Neural-network predictions for known or invented materials (not first-principles results):

compound	method	remark	mass density ρm [g/cm3]
amorphous Si–Ta–O–N (22.5 at.% Si, 12.1 at.% Ta, 45.8 at.% O and 19.6 at.% N)	ML-r²SCAN+rVV10	a learned potential made the glass	4.84
amorphous Zn76Ca24 oxide	ML-r²SCAN+rVV10	a learned potential made the glass	4.81
amorphous Hf–Si–Y–O–N (18.9 at.% Hf, 10 at.% Si, 8.2 at.% Y, 48.4 at.% O and 14.5 at.% N)	ML-r²SCAN+rVV10	a learned potential made the glass	6.94
amorphous Si22.3Ti8Zr3O66.7	ML-r²SCAN+rVV10	a learned potential made the glass	2.72
amorphous Ge51As26Te23	ML-r²SCAN+rVV10	a learned potential made the glass	5.31
amorphous Si–Al–O–N (32.4 at.% Si, 8.1 at.% Al, 25 at.% O and 34.5 at.% N)	ML-r²SCAN+rVV10	a learned potential made the glass	2.88
amorphous Si–Mg–O–N (32.8 at.% Si, 8.2 at.% Mg, 29.5 at.% O and 29.5 at.% N)	ML-r²SCAN+rVV10	a learned potential made the glass	2.81
amorphous Ta–Ba–O–N (30.9 at.% Ta, 2 at.% Ba, 43 at.% O and 24.2 at.% N)	ML-r²SCAN+rVV10	a learned potential made the glass	8.40
amorphous Ti75B16Hf9	ML-DFT (r2SCAN)	a learned potential made the glass	5.63
amorphous Ta–Hf–Zr–O–N (18 at.% Ta, 7.3 at.% Hf, 6.3 at.% Zr, 60.9 at.% O and 7.5 at.% N)	ML-r²SCAN+rVV10	a learned potential made the glass	8.01
amorphous CoB (atomic ratio Co:B = 43:57)	ML-DFT (r2SCAN)	a learned potential made the glass	6.90
amorphous Te64Pb36 oxide	ML-r²SCAN+rVV10	a learned potential made the glass	6.55
amorphous Al19.2Mg10.4Si10.4O60	ML-r²SCAN+rVV10	a learned potential made the glass	2.87
amorphous Si63Al27La10 oxynitride with 49% N	ML-r²SCAN+rVV10	a learned potential made the glass	3.38
amorphous Ge34Sb16Te37Se13	ML-r²SCAN+rVV10	a learned potential made the glass	5.48
MoTiB glass (atomic ratio Mo:Ti:B = 49:24:27)	ML-DFT (r2SCAN)	a learned potential made the glass	7.59
AlWBP glass (atomic ratio Al:W:B:P = 37:35:14:14)	ML-DFT (r2SCAN)	a learned potential made the glass	9.09
melt-quenched amorphous Si0.35Sb0.31Te0.34	ML-r²SCAN+rVV10	a learned potential made the glass	4.85
amorphous W–Al–O–N (22.2 at.% W, 10.4 at.% Al, 37.7 at.% O and 29.6 at.% N)	ML-r²SCAN+rVV10	a learned potential made the glass	6.99
amorphous Hf23.3Ge6.7Ti3.3O66.7	ML-r²SCAN+rVV10	a learned potential made the glass	7.90
amorphous Zr31Li4.6O64.3	ML-r²SCAN+rVV10	a learned potential made the glass	5.28
amorphous Nb21.6Ta5.8Ti1.4O71.2	ML-r²SCAN+rVV10	a learned potential made the glass	4.75
amorphous Zr–Nb–Hf–O–N (17.5 at.% Zr, 12.4 at.% Nb, 6.6 at.% Hf, 31.7 at.% O and 31.7 at.% N)	ML-r²SCAN+rVV10	a learned potential made the glass	6.34
MoWCoB glass (atomic ratio Mo:W:Co:B = 35:18:13:34)	ML-DFT (r2SCAN)	a learned potential made the glass	11.02